Note: every value here is a machine-learned estimate of the named method's result; none was calculated or measured. Some random noise has been added.

The ML-predicted r2SCAN data give the segregation energy (negative when the best interface site is more stable than a site inside the semiconductor) for boron at an interstitial site located at the Si(110)/TaB (relaxed from COD 2310099) boundary (remark: an idealized interface) as -3.56 eV.
According to ML-predicted HSE06, the binding energy (positive if they attract) (between neutral defects) for a vacancy of Al next to Bi on La's site in rhombohedral LaAlO3 (R-3c) equals 3.47 eV.
With ML-predicted r2SCAN, the segregation energy (final minus initial energy as the dopant leaves the semiconductor interior for the best interface site) for the tungsten interstitial where BaGe6 (relaxed from COD 4341768) meets Si(110) (remark: an idealized interface) is -0.7 eV.
Estimated neutral-interstitial binding energy for the Be2V cluster in diamond-cubic germanium after capturing nitrogen at an interstitial site (ML-predicted HSE06): 4.31 eV.
As for one oxygen atom in an interstitial position added to a vacancy decorated with two S on adjacent substitutional sites in α-Ge, the neutral-interstitial binding energy with ML-predicted HSE06 comes out at about 1.9 eV.
Method: ML-predicted HSE06; property: total binding energy (neutral cluster relative to all its separate neutral parts, positive if bound); structure: a vacancy with one Ga and two Te on neighbouring lattice sites in diamond-cubic Ge (Fd$\bar{3}$m, No. 227); value: 5.1 eV.
ML-predicted HSE06 | Ge on Sn's site next to interstitial W in rutile SnO2 (P42/mnm) | E_bind (neutral pair from neutral constituents, positive means attraction) | 1.7 eV
For reference, the ML-predicted HSE06 total vacancy-dopant binding energy for a monovacancy with one Zn and one Be substituted in its first shell in Ge (germanium) (remark: all defects neutral) is about 1.57 eV.
The ML-predicted r2SCAN functional places the interface segregation energy (referenced to the dopant inside the semiconductor, negative if the best interface site attracts it) for a substitutional arsenic atom at the junction of Be and SiGe(001) (remark: an idealized interface) at -0.67 eV.
We report the ML-predicted HSE06 interstitial trapping energy for interstitial zinc added to the vacancy-dopant cluster BiV in diamond-cubic germanium (No. 227) (remark: all defects neutral) as 3.7 eV.
The binding energy (positive if they attract) (between neutral defects) obtained with ML-predicted HSE06 for the Co-Ru pair (Co_{Ge}–Ruᵢ) in Ge is about 1.7 eV.
Property: work of adhesion (energy per area to part the interface into relaxed surfaces, leaving the impurity where the energy is lower); system: the interface between Bi(0001) and Nb2O5(111) containing 10.9 carbon atoms per square nanometre (remark: this method failed a lab check: a work of adhesion's change between two substrates); ML-predicted r²SCAN+rVV10 value: 0.6 J/m^2.
ML-predicted HSE06 puts the binding energy for a defect pair in MoSe2 monolayer with an adsorbed aluminum atom next to bromine occupying one Se site (remark: all defects neutral) at 2.5 eV.
Note on a Mg_Hf-As_O pair in o-hafnia (Pca2_1, no. 29): pair binding energy (neutral defects, energy released on pairing) with ML-predicted HSE06 is 2.9 eV.
System: the Cd-Cr pair (Cd_B–Cr_i) in hexagonal BN; functional: ML-predicted HSE06; pair binding energy (positive = bound) for neutral pair from neutral constituents: about 5.4 eV.
The ML-predicted HSE06 value of the binding energy (energy cost of separating the pair) for neutral defects for the B$_{\mathrm{Si}}$–Ni$_{\mathrm{Si}}$ center in diamond cubic elemental silicon (Fd-3m) is about -0.41 eV.
For the bulk-to-interface transfer energy (dopant energy at the best interface site minus that in the semiconductor) for an interstitial cobalt atom at the Si(001) face beneath a layer of RhSb (remark: an idealized interface), the ML-predicted r2SCAN value is -2.2 eV.
